Approximate values from a learned model for known or invented materials.

[an ML model of the study of adsorption in HSE06+D4 (starting from r2SCAN+rVV10's structures)] CaAl₃ (101̄4) surface in R3̄m: H adsorption energy (HSE06+D4) = -0.40 eV
[ML-r2SCAN+rVV10] Hf3Mg3Zr12BiSb6 in P3m1: modulus of elasticity in shear = 53 GPa
[ML-RPBE] La2GaAs in Cmcm, (102) surface: E_ads(H) from RPBE = -0.42 eV
[ML-r2SCAN meta-GGA] Br in Ru at 750 K: free energy of grain boundary segregation = -1.55 eV